Estimates from a network trained on simulations for possibly hypothetical materials (not first-principles results)

When Al(111) deposited on IrO2(100) (rutile type) is calculated with ML-r2SCAN+rVV10 (remark: this method failed a lab check), the work of separation is 4.39 J/m². We ran ML-r2SCAN+rVV10 on CuTiO3(001) in Pmma (from the bulk band edges) and found that its ionization energy is 6.64 eV. When a-Si0.82Ta0.08B0.07Al0.03OxNy (N/(N+O) = 0.62) is calculated with ML-r2SCAN with HSE06's shift (remark: a learned potential made the glass; this method failed a lab check), the predicted Tauc gap is 3.84 eV. When monolayer WSi2N4 supported on HfSiS is calculated with ML-r2SCAN+rVV10 with HSE06 band edges (remark: this method failed a lab check), the electron barrier is 1.84 eV. We ran ML-r2SCAN on La9Sc2Ti13Pd36 in R3m and found that its plasma frequency is 1.88 eV. When Ag2Na2Te3S in C2 is calculated with ML-HSE06, the electronic permittivity is 8.7. When LaYS3 in P21/m is calculated with ML-r2SCAN (remark: without LO-TO splitting), the highest zone-center phonon is 332 cm⁻¹. When a dilute Sb solute in α-Ta is calculated with ML-r2SCAN, the heat of solution from its element is -0.46 eV. When a-Ge18S33Sb49 is calculated with ML-r2SCAN+rVV10 (remark: a learned potential made the glass), the formation energy is -0.04 eV/atom. We ran ML-DD-RSH-CAM on Os on Ga's site in CdGaSbSe in R3m (remark: further charges may be stable) and found that its transition level above valence band (+1/0) is 0.61 eV. When WRe4OsC3 in P63mc is calculated with ML-r2SCAN, the formation energy is -0.03 eV per atom. We ran ML-r2SCAN on TaTi4Al3 in P63/mmc and found that its plasma frequency is 2.17 eV.